compound  theory  remark  electron barrier [eV]
monoclinic CuAl(101̄)/monoclinic MgV₂O₆(001) interface  ML-r²SCAN+rVV10 with HSE06 band edges  this method failed a lab check  0.50
cubic Ir(100)/orthorhombic Sr₃GeO(010) interface  ML-r²SCAN+rVV10 with HSE06 band edges  this method failed a lab check  1.09
cubic NiAl(110)/cubic BaF₂(110) interface  ML-r²SCAN+rVV10 with HSE06 band edges  this method failed a lab check  2.59
Cmcm ScGe(111) on Fm-3m ZrO2(111)  ML-r²SCAN+rVV10 with HSE06 band edges  this method failed a lab check  0.97
cubic CoSi(111)/cubic CaF₂(111) interface  ML-r²SCAN+rVV10 with HSE06 band edges  this method failed a lab check  3.29
hexagonal Mg(101̄1)/rhombohedral BaTiO₃(112̄0) interface  ML-r²SCAN+rVV10 with HSE06 band edges  this method failed a lab check  0.20
tetragonal CuAl₂(101)/hexagonal MoS₂(0001) interface  ML-r²SCAN+rVV10 with HSE06 band edges  this method failed a lab check  0.49
tetragonal Ti₂N(110)/Ca₂HfS₄(110) (I4/mmm) interface  ML-r²SCAN+rVV10 with HSE06 band edges  this method failed a lab check  -0.47
cubic HoTl(110)/orthorhombic GeS(100) interface  ML-r²SCAN+rVV10 with HSE06 band edges  this method failed a lab check; 4f levels left out  0.56
cubic LaMg₂(100)/monoclinic MgV₂O₆(001) interface  ML-r²SCAN+rVV10 with HSE06 band edges  this method failed a lab check  0.46
cubic VIr₃(111)/rhombohedral NaScO₂(0001) interface  ML-r²SCAN+rVV10 with HSE06 band edges  this method failed a lab check  4.79
tetragonal HfH₂(101)/monoclinic Bi₂Se₃O₁₀(100) interface  ML-r²SCAN+rVV10 with HSE06 band edges  this method failed a lab check  1.46